Output of a DFT surrogate for real and hypothetical materials.

ML-r²SCAN predicts that amorphous In45Zn38Sn17 oxide (remark: a learned potential made the glass) has a zero-frequency dielectric constant of 15. ML-r²SCAN gives Zr–Nb–Te–S glass (23 at.% Zr, 21 at.% Nb, 13 at.% Te and 43 at.% S) (remark: a learned potential made the glass) a zero-frequency dielectric constant of 22. ML-r²SCAN predicts that Ta0.55Hf0.38Si0.07Ox glass (remark: a learned potential made the glass) has a zero-frequency dielectric constant of 17. ML-r²SCAN gives amorphous Hf53Al28Ba19 oxynitride with 49% N (remark: a learned potential made the glass) a zero-frequency dielectric constant of 17. ML-r²SCAN predicts that Al0.41Hf0.3Ta0.29Ox glass (remark: a learned potential made the glass) has a zero-frequency dielectric constant of 14. ML-r²SCAN gives amorphous Ta63Fe37 oxide (remark: a learned potential made the glass) a zero-frequency dielectric constant of 18. ML-r²SCAN gives amorphous Ge18Sb31Si51 (remark: a learned potential made the glass) a zero-frequency dielectric constant of 19. ML-r²SCAN gives amorphous Hf93Al7 oxynitride with 38% N (remark: a learned potential made the glass) a zero-frequency dielectric constant of 23. ML-r²SCAN gives Ga–Te–Se glass (44 at.% Ga, 24 at.% Te and 32 at.% Se) (remark: a learned potential made the glass) a zero-frequency dielectric constant of 14. ML-r²SCAN gives aluminum yttrium silicon oxynitride glass (Al0.51Y0.43Si0.06O0.612N0.612) (remark: a learned potential made the glass) a zero-frequency dielectric constant of 15. ML-r²SCAN predicts that tantalum zirconium aluminum oxynitride glass (Ta0.49Zr0.31Al0.2O1.958N0.125) (remark: a learned potential made the glass) has a zero-frequency dielectric constant of 19. ML-r²SCAN gives amorphous In67Zn28Ga5 oxide (remark: a learned potential made the glass) a zero-frequency dielectric constant of 15. ML-r²SCAN predicts that zirconium oxynitride glass (ZrO0.959N0.694) (remark: a learned potential made the glass) has a zero-frequency dielectric constant of 29. ML-r²SCAN predicts that zirconium germanium aluminum oxynitride glass (Zr0.66Ge0.18Al0.16O1.213N0.472) (remark: a learned potential made the glass) has a zero-frequency dielectric constant of 21. ML-r²SCAN gives Nb0.56Na0.44Ox glass (remark: a learned potential made the glass) a zero-frequency dielectric constant of 15. ML-r²SCAN gives Ti0.7W0.28B0.02Ox glass (remark: a learned potential made the glass) a zero-frequency dielectric constant of 22. ML-r²SCAN predicts that silicon barium niobium boron oxynitride glass (Si0.55Ba0.23Nb0.14B0.08O0.72N0.72) (remark: a learned potential made the glass) has a zero-frequency dielectric constant of 11. ML-r²SCAN predicts that Si–Te–S glass (29 at.% Si, 34 at.% Te and 37 at.% S) (remark: a learned potential made the glass) has a zero-frequency dielectric constant of 7.4. ML-r²SCAN predicts that Sn0.5Al0.48Zn0.02Ox glass (remark: a learned potential made the glass) has a zero-frequency dielectric constant of 12. ML-r²SCAN predicts that Al0.48Ba0.36Si0.16Ox glass (remark: a learned potential made the glass) has a zero-frequency dielectric constant of 10. ML-r²SCAN predicts that TeHfZrOx glass (Te:Hf:Zr = 45:42:13) (remark: a learned potential made the glass) has a zero-frequency dielectric constant of 17. ML-r²SCAN predicts that amorphous Fe73Zr14La13 oxide (remark: a learned potential made the glass) has a zero-frequency dielectric constant of 18. ML-r²SCAN gives titanium tellurium oxide glass (Te/(Ti+Te) = 0.22) (remark: a learned potential made the glass) a zero-frequency dielectric constant of 28. ML-r²SCAN gives SiGeHfOx glass (Si:Ge:Hf = 65:25:10) (remark: a learned potential made the glass) a zero-frequency dielectric constant of 5.0.